Surrogate-model predictions

{"formula": "ferroelectric orthorhombic hafnium(IV) oxide", "case": "hafnium-site molybdenum adjacent to hafnium-site yttrium", "xc": "ML-predicted DFT-HSE06", "complex binding energy (neutral defects, energy cost of separating the pair) [eV]": 2.88}
{"formula": "anatase TiO2", "sg": "I41/amd", "case": "In on Ti's site next to Si on Ti's site", "xc": "ML-DFT-HSE06", "complex binding energy (EF = Ev + Eg/2, energy cost of separating the pair) [eV]": 0.17}
{"formula": "diamond cubic elemental silicon", "sg": "Fd3̄m", "case": "beryllium in an interstitial position adjacent to nickel in an interstitial position", "xc": "ML-predicted DFT-HSE06", "complex binding energy ((Beᵢ–Niᵢ)²⁺ formed from Beᵢ²⁺ + Niᵢ⁰, energy cost of separating the pair) [eV]": 0.14}
{"formula": "beta-trisilicon tetranitride", "case": "silicon-site gallium adjacent to iron in an interstitial position", "xc": "ML-estimated DFT-HSE06", "complex binding energy (neutral defects, energy cost of separating the pair) [eV]": 3.48}
{"formula": "monoclinic zirconium(IV) oxide", "case": "zirconium-site lanthanum adjacent to zirconium-site tin", "xc": "ML-estimated DFT-HSE06", "complex binding energy ((La_Zr–Sn_Zr)⁺ formed from La_Zr⁺ + Sn_Zr⁰, energy cost of separating the pair) [eV]": 0.48}
{"formula": "2H-MoS2", "sg": "P63/mmc", "case": "Al on Mo's site next to As on S's site", "xc": "ML-estimated DFT-HSE06", "complex binding energy (p-type limit, EF = Ev, energy cost of separating the pair) [eV]": 0.7}
{"formula": "wurtzite aluminium nitride", "case": "aluminum-site potassium adjacent to aluminum-site titanium", "xc": "ML-DFT-HSE06", "complex binding energy ((K_Al–Ti_Al)⁻ formed from K_Al²⁻ + Ti_Al⁺, energy cost of separating the pair) [eV]": 1.44}
{"formula": "sphalerite zinc telluride", "case": "chromium in an interstitial position adjacent to potassium in an interstitial position", "xc": "ML-DFT-HSE06", "complex binding energy ((Crᵢ–Kᵢ)²⁺ formed from Crᵢ⁺ + Kᵢ⁺, energy cost of separating the pair) [eV]": -0.16}
{"formula": "4H-carborundum", "case": "carbon-site chlorine adjacent to silicon-site oxygen", "xc": "ML-DFT-HSE06", "complex binding energy ((Cl_C–O_Si)⁻ formed from Cl_C⁻ + O_Si⁰, energy cost of separating the pair) [eV]": 4.23}
{"formula": "wurtzite gallium mononitride", "sg": "P6₃mc", "case": "gallium-site rhenium adjacent to gallium-site zinc", "xc": "ML-DFT-HSE06", "complex binding energy ((Re_Ga–Zn_Ga)⁺ formed from Re_Ga²⁺ + Zn_Ga⁻, energy cost of separating the pair) [eV]": 1.06}
{"formula": "wurtzite zinc monoxide", "sg": "P6₃mc", "case": "zinc-site boron adjacent to potassium in an interstitial position", "xc": "ML-estimated DFT-HSE06", "complex binding energy ((B_Zn–Kᵢ)²⁺ formed from B_Zn⁺ + Kᵢ⁺, energy cost of separating the pair) [eV]": -0.23}
{"formula": "β-Ga2O3", "sg": "C2/m", "case": "C on Ga's site next to Mg on Ga's site", "xc": "estimated DFT-HSE06", "complex binding energy (neutral defects, energy cost of separating the pair) [eV]": 4.1}
{"formula": "alpha-quartz SiO2", "sg": "P3221", "case": "Al on Si's site next to Te on O's site", "xc": "ML-DFT-HSE06", "complex binding energy ((Al_Si–Te_O)⁰ formed from Al_Si⁻ + Te_O⁺, energy cost of separating the pair) [eV]": 2.02}
{"formula": "diamond-cubic germanium", "sg": "Fd3̄m", "case": "lithium in an interstitial position adjacent to manganese in an interstitial position", "xc": "ML-DFT-HSE06", "complex binding energy ((Liᵢ–Mnᵢ)⁰ formed from Liᵢ⁺ + Mnᵢ⁰ + e⁻, energy cost of separating the pair) [eV]": 0.38}
{"formula": "rock-salt magnesium monoxide", "case": "fluorine in an interstitial position adjacent to sodium in an interstitial position", "xc": "estimated DFT-HSE06", "complex binding energy (neutral defects, energy cost of separating the pair) [eV]": 6.08}
{"formula": "alpha-aluminum(III) oxide", "case": "aluminum-site molybdenum adjacent to aluminum-site silicon", "xc": "ML-predicted DFT-HSE06", "complex binding energy ((Mo_Al–Si_Al)⁴⁺ formed from Mo_Al³⁺ + Si_Al⁺, energy cost of separating the pair) [eV]": -1.19}
{"formula": "rutile tin(IV) oxide", "sg": "P4₂/mnm", "case": "tin-site silicon adjacent to tin-site silicon", "xc": "estimated DFT-HSE06", "complex binding energy ((Si_Sn–Si_Sn)²⁺ formed from Si_Sn⁺ + Si_Sn⁺, energy cost of separating the pair) [eV]": 0.52}
{"formula": "cubic boron monoarsenide", "sg": "F4̄3m", "case": "boron-site niobium adjacent to a vacancy on the arsenic sublattice", "xc": "surrogate DFT-HSE06", "complex binding energy (EF = Ev + Eg/2, energy cost of separating the pair) [eV]": 2.91}
{"formula": "2H-tungsten(IV) selenide", "case": "tungsten-site iron adjacent to a tungsten self-interstitial", "xc": "ML-estimated DFT-HSE06", "complex binding energy ((Fe_W–Wᵢ)²⁺ formed from Fe_W⁰ + Wᵢ²⁺, energy cost of separating the pair) [eV]": 0.58}
{"formula": "ZB gallium monoarsenide", "case": "gallium-site zinc adjacent to a gallium self-interstitial", "xc": "ML-estimated DFT-HSE06", "complex binding energy (neutral defects, energy cost of separating the pair) [eV]": 1.93}
{"formula": "antiferrodistortive strontium titanium trioxide", "case": "strontium-site silicon adjacent to fluorine in an interstitial position", "xc": "ML-estimated DFT-HSE06", "complex binding energy (neutral defects, energy cost of separating the pair) [eV]": 2.64}
{"formula": "cubic cadmium(II) telluride", "case": "tellurium-site bromine adjacent to sodium in an interstitial position", "xc": "surrogate DFT-HSE06", "complex binding energy ((Br_Te–Naᵢ)²⁺ formed from Br_Te⁺ + Naᵢ⁺, energy cost of separating the pair) [eV]": -0.24}
{"formula": "monoclinic hafnium zirconate", "sg": "Pc", "case": "oxygen-site carbon adjacent to zirconium-site indium, long-range-ordered alloy", "xc": "estimated DFT-HSE06", "complex binding energy ((C_O–In_Zr)³⁺ formed from C_O⁴⁺ + In_Zr⁻, energy cost of separating the pair) [eV]": 1.31}
{"formula": "zinc-blende SiGe", "case": "silicon-site zinc adjacent to oxygen in an interstitial position, long-range-ordered alloy", "xc": "estimated DFT-HSE06", "complex binding energy (EF = Ev + Eg/2, energy cost of separating the pair) [eV]": 0}
{"formula": "rutile germanium(IV) oxide", "sg": "P4₂/mnm", "case": "germanium-site molybdenum adjacent to germanium-site tungsten", "xc": "ML-predicted DFT-HSE06", "complex binding energy (neutral defects, energy cost of separating the pair) [eV]": 0.56}
{"formula": "sinoite (disilicon dinitride oxide)", "case": "silicon-site indium adjacent to an oxygen antisite on the nitrogen site", "xc": "ML-DFT-HSE06", "complex binding energy (neutral defects, energy cost of separating the pair) [eV]": 5.53}
{"formula": "cubic zinc monosulfide", "case": "sulfur-site fluorine adjacent to sulfur-site oxygen", "xc": "surrogate DFT-HSE06", "complex binding energy (n-type limit, EF = Ec, energy cost of separating the pair) [eV]": 0.38}
{"formula": "InGaZnO4", "sg": "P2/m", "case": "La on Ga's site next to Li on In's site, an ordered alloy", "xc": "ML-predicted DFT-HSE06", "complex binding energy (neutral defects, energy cost of separating the pair) [eV]": 0.87}
{"formula": "hexagonal La2O3", "sg": "P-3m1", "case": "N on O's site next to Ta on La's site", "xc": "estimated DFT-HSE06", "complex binding energy ((N_O–Ta_La)⁰ formed from N_O⁻ + Ta_La⁺, energy cost of separating the pair) [eV]": 0.71}
{"formula": "diamond (carbon)", "case": "substitutional beryllium dopant adjacent to beryllium in an interstitial position", "xc": "ML-estimated DFT-HSE06", "complex binding energy ((Be_C–Beᵢ)⁺ formed from Be_C⁰ + Beᵢ⁺, energy cost of separating the pair) [eV]": 3.06}
{"formula": "zinc-blende gallium monophosphide", "sg": "F4̄3m", "case": "gallium-site calcium adjacent to phosphorus-site oxygen", "xc": "ML-predicted DFT-HSE06", "complex binding energy ((Ca_Ga–O_P)⁻ formed from Ca_Ga⁻ + O_P⁰, energy cost of separating the pair) [eV]": 1.22}
{"formula": "rhombohedral perovskite lanthanum aluminium oxide", "case": "oxygen-site chlorine adjacent to potassium in an interstitial position", "xc": "ML-predicted DFT-HSE06", "complex binding energy ((Cl_O–Kᵢ)²⁺ formed from Cl_O⁺ + Kᵢ⁺, energy cost of separating the pair) [eV]": 0}